Learned estimates of DFT results for real and hypothetical materials (not calculations)

crystal & theory & remark & W_sep [J m⁻²] \\
\hline
copper (111)/gallium phosphate (01−12) (berlinite type) stack & ML-r2SCAN+rVV10 & this method failed a lab check & 0.9 \\
antimony (0001)/calcium fluoride (111) (fluorite type) stack & ML-r2SCAN+rVV10 & this method failed a lab check & 0.2 \\
CuZn (110)/lanthanum aluminate (11−20) (rhombohedral perovskite type) stack & ML-r2SCAN+rVV10 & this method failed a lab check & 1.0 \\
vanadium (110)/B-ended tantalum diboride (0001) (aluminium diboride type) stack & ML-r2SCAN+rVV10 & this method failed a lab check & 5.8 \\
CuZn (110)/silica (001) (α-cristobalite structure) stack & ML-r2SCAN+rVV10 & this method failed a lab check & 1.6 \\
palladium (111)/diniobium carbide (0001) (anti-CdI2 type) stack & ML-r2SCAN+rVV10 & this method failed a lab check & 5.4 \\
Re(0001) on In2O3(110) (bixbyite structure) & ML-r2SCAN+rVV10 & this method failed a lab check & 2.2 \\
cerium (001)/zirconia (210) (polar orthorhombic hafnia structure) stack & ML-r2SCAN+rVV10 & this method failed a lab check & 1.7 \\
tungsten (110)/germanium dioxide (101) (rutile structure) stack & ML-r2SCAN+rVV10 & this method failed a lab check & 3.1 \\
Hf(0001) on ZnWO4(010) (wolframite structure) & ML-r2SCAN+rVV10 & this method failed a lab check & 2.7 \\
lanthanum (111)/thorium dioxide (111) (fluorite type) stack & ML-r2SCAN+rVV10 & this method failed a lab check & 1.1 \\
potassium (110)/Ta-ended tantalum nitride (10−12) (tungsten carbide structure) stack & ML-r2SCAN+rVV10 & this method failed a lab check & 1.1 \\
lead (111)/Mo-ended dimolybdenum boride (001) (CuAl2 type) stack & ML-r2SCAN+rVV10 & this method failed a lab check & 2.6 \\
cobalt (0001)/vanadium carbide (110) (rock salt type) stack & ML-r2SCAN+rVV10 & this method failed a lab check & 4.7 \\
CuZn(110) on Sc2Si2O7(110) (thortveitite structure) & ML-r2SCAN+rVV10 & this method failed a lab check & 0.6 \\
copper (001)/Al-ended titanium aluminum carbide 312 (0001) (312 MAX type) stack & ML-r2SCAN+rVV10 & this method failed a lab check & 3.4 \\
tungsten (110)/calcium titanate (100) (orthorhombic perovskite type) stack & ML-r2SCAN+rVV10 & this method failed a lab check & 2.0 \\
osmium (0001)/yttrium disilicate (111) (thortveitite type) stack & ML-r2SCAN+rVV10 & this method failed a lab check & 1.2 \\
nickel monoaluminide (110)/YLF (112) (scheelite type) stack & ML-r2SCAN+rVV10 & this method failed a lab check & 0.5 \\
ruthenium aluminide (110)/nickel germanide (111) (MnP type) stack & ML-r2SCAN+rVV10 & this method failed a lab check & 3.3 \\
indium (101)/lanthanum scandate (100) (orthorhombic perovskite type) stack & ML-r2SCAN+rVV10 & this method failed a lab check & 0.8 \\
copper (111)/titanium disilicide (001) (C54 structure) stack & ML-r2SCAN+rVV10 & this method failed a lab check & 3.2 \\
ruthenium (0001)/B-ended vanadium diboride (0001) (aluminium diboride type) stack & ML-r2SCAN+rVV10 & this method failed a lab check & 5.0 \\
Pd(001) on Ta-ended TaN(10−11) (tungsten carbide structure) & ML-r2SCAN+rVV10 & this method failed a lab check & 5.1 \\